Estimated by a model fitted to DFT

formula, method, remark, work of separation (WoS) [J/m²]
I4/mmm Hf3Te2(001) on Pm-3m SrTiO3(100), surrogate r2SCAN+rVV10, this method failed a lab check: work of separation, 0.43
I4/mmm TiAl3(101) on P-3m1 Ti2O(10-10), surrogate r2SCAN+rVV10, -, 3.86